Formula; Symmetry; Method; Elastic constant C11 [GPa]
Sc6Co23; Fm-3m; ML-DFT (r2SCAN); 240
In2MoSn; P4/mmm; ML-DFT (r2SCAN); 143
Ac₂(SO₄)₃; R3̄, rhombohedral; ML-DFT (r2SCAN); 67
Sr6Sc3Al3In6Co2Ir4; I4mm; ML-DFT (r2SCAN); 103
S₂Sn₃Bi₆; Pnma, orthorhombic; ML-r2SCAN+rVV10; 49
Nd₂Fe₂Ge₂O; P4/mmm, tetragonal; ML-DFT (r2SCAN); 174
Ba₂Mn₃Sn; R3̄m, rhombohedral; ML-DFT (r2SCAN); 67
InSc8Ga2; C2/m; ML-DFT (r2SCAN); 110
NbFe2Al2C; P4/mmm; ML-DFT (r2SCAN); 346
Sc₅S₆; C2/m, monoclinic; ML-DFT (r2SCAN); 164
Y₄GaP₄; P4₂/nmc, tetragonal; ML-r2SCAN+rVV10; 159
InMnPtO₆; P3̄1c, trigonal; ML-DFT (r2SCAN); 317
ScHf₂BN; P4/mmm, tetragonal; ML-DFT (r2SCAN); 368
Sn₉Sb₃RhSe₁₅S₈; R3̄m, rhombohedral; ML-r2SCAN+rVV10; 95
HfFe₄CoNiPt; P4/mmm, tetragonal; ML-DFT (r2SCAN); 251
Sn₁₀H₁₀CdCl₄N₂; C2/c, monoclinic; ML-r2SCAN+rVV10; 32
NaMn₃(HSO₃)₆(SO₃)₂; R3̄, rhombohedral; ML-r2SCAN+U; 55
TiPtIn₂; Cmcm, orthorhombic; ML-DFT (r2SCAN); 166
Y₄SiIn₃; P4/mmm, tetragonal; ML-DFT (r2SCAN); 86
Sr₃Zn₂In₃; Cmcm, orthorhombic; ML-DFT (r2SCAN); 63
Mg₃Zn₂Mn; P4/mmm, tetragonal; ML-DFT (r2SCAN); 81
Sc₄ZrO; C2/c, monoclinic; ML-DFT (r2SCAN); 142
CuCd(AsO₄)(OH); Pnma, orthorhombic; ML-DFT (r2SCAN); 147
Zn₂HfO₄; Fd3̄m, cubic; ML-DFT (r2SCAN); 216